AlNbO3 (space group Pca2_1, no. 29) was studied in ML-r²SCAN, quasi-harmonic to first order, where its mean linear thermal expansion at 300 K by r2SCAN equals 3 10⁻⁶/K.
ReB26N27 (space group Cm) was studied in ML-r²SCAN, where its mean linear thermal expansion at 300 K equals 3 ppm/K.